Machine-learning estimates for possibly hypothetical materials (not calculations):

[ML-r2SCAN with HSE06's shift] amorphous Si64Sr31B5 oxynitride with 12% N (remark: a learned potential made the glass; this method failed a lab check): estimated band gap energy by the Tauc method = 5.70 eV
[ML-r2SCAN with hybrid band edges, after melting in r2SCAN] InGaAs2–B0.9Nb0.1O1.6 interface (remark: this method failed a lab check): conduction band discontinuity (insulator relative to the semiconductor) = 3.23 eV
[ML-r2SCAN+rVV10] P-3m1 BaMg2Bi2(0001) covered by Pm-3m SrTiO3(100) (remark: this method failed a lab check): interface separation energy = 1.23 J/m2
[ML-r2SCAN and r2SCAN+rVV10] LiRuCl6 (C2/m): static εr = 10.4